ML estimates for materials that may not exist (not calculations)

ML-r²SCAN gives PdCoO2 on F-terminated diamond(111) an interfacial energy σ of -5.8 J m-2.

ML-r²SCAN predicts that a WSi₂/AlGaAs₂ (001) stack has an interfacial energy σ of 2.1 J m-2.

ML-r²SCAN gives a Nb₃In/ZnO (101̄0) stack an interfacial energy σ of 0.2 J m-2.

ML-r²SCAN predicts that Sc5Si3 on GaAs(001) has an interfacial energy σ of -0.5 J m-2.

ML-r²SCAN predicts that a VRh₃/β-Ga₂O₃ (100) stack has an interfacial energy σ of 1.9 J m-2.

ML-r²SCAN gives a Pt₃Pb/ZnO (0001) stack an interfacial energy σ of 0.8 J m-2.

ML-r²SCAN predicts that a W₅Si₃/3C-SiC (001) stack has an interfacial energy σ of 2.2 J m-2.

ML-r²SCAN predicts that a NiBi₂/β-Ga₂O₃ (2̄01) stack has an interfacial energy σ of 0.9 J m-2.

ML-r²SCAN predicts that an Y₃Si₅/AlGaAs₂ (001) stack has an interfacial energy σ of -0.1 J m-2.

ML-r²SCAN predicts that a MgY/AlN (0001) stack has an interfacial energy σ of 1.1 J m-2.

ML-r²SCAN gives Tb on BP(001) an interfacial energy σ of -1.1 J m-2.

ML-r²SCAN predicts that a Sc₅Sn₃/diamond (111) stack has an interfacial energy σ of 2.7 J m-2.

ML-r²SCAN predicts that a LaZn₅/H-terminated diamond (111) stack has an interfacial energy σ of -0.1 J m-2.

ML-r²SCAN gives an Ag/AlGaAs₂ (001) stack an interfacial energy σ of 0.9 J m-2.

ML-r²SCAN predicts that an YGa₂/AlGaSb₂ (001) stack has an interfacial energy σ of 0.4 J m-2.

ML-r²SCAN gives TiB on Ga2AsSb(001) an interfacial energy σ of 1.2 J m-2.

ML-r²SCAN predicts that a PtTe₂/InGaP₂ (110) stack has an interfacial energy σ of 0.5 J m-2.

ML-r²SCAN gives a V₂Ga₅/InP (001) stack an interfacial energy σ of 0.9 J m-2.

ML-r²SCAN predicts that CoSn2 on c-BN(110) has an interfacial energy σ of 3.4 J m-2.

ML-r²SCAN predicts that YPt3 on InAlAs2(001) has an interfacial energy σ of 0.3 J m-2.

ML-r²SCAN gives a MoN/GaN (0001) stack an interfacial energy σ of -1.7 J m-2.

ML-r²SCAN predicts that a Pd₃B/c-BN (110) stack has an interfacial energy σ of 3.8 J m-2.

ML-r²SCAN predicts that a TiP/AlN (0001) stack has an interfacial energy σ of 2.2 J m-2.

ML-r²SCAN gives a ScAu/CdSe (0001) stack an interfacial energy σ of -0.8 J m-2.

ML-r²SCAN gives a Ti₂Pd/BeTe (110) stack an interfacial energy σ of 0.6 J m-2.

ML-r²SCAN predicts that a PdGa₅/SiGe (110) stack has an interfacial energy σ of 0.6 J m-2.

ML-r²SCAN gives a LaZn/Ge (001) stack an interfacial energy σ of -1.4 J m-2.

ML-r²SCAN gives Ti5Sn3 on diamond(001) an interfacial energy σ of 3.0 J m-2.

ML-r²SCAN predicts that a ScPt/BAs (001) stack has an interfacial energy σ of 0.4 J m-2.

ML-r²SCAN gives TaCr2 on Ga2AsP(001) an interfacial energy σ of 0.9 J m-2.

ML-r²SCAN gives Sr5Si3 on InAlAs2(110) an interfacial energy σ of -0.6 J m-2.

ML-r²SCAN gives a ZrMo₂/3C-SiC (110) stack an interfacial energy σ of 1.7 J m-2.